Estimates, from a fitted model

For each compound: ML-estimated highest phonon frequency [meV]; ML-estimated coefficient of thermal expansion [10⁻⁶/K]
K3Sb2Cl9 [P-3m1] is 38, 33
K3InAs2 is 27, 27
Si2H6Se0.92S0.08 is 320, 25
CuSe3Br3Cl is 38, 29
LiBr0.88Cl0.12 is 25, 48
Yb0.94Fe3.96Ga0.04Sb12.07 [Im-3] is 32, 13
CrAs2 is 40, 12
CsNb3Cl9 is 51, 23
Ba3ZnS2 is 26, 19
Ir0.92Ru0.08O2 is 96, 4.7
BiSF is 43, 19
LiNbGe3O9 is 120, 5.7
NaAlH2SiO5 is 320, 12
KTbSe2O8 is 110, 18
Zn4O3 [I41/amd] is 72, 11
Ba2LiIO6 is 87, 20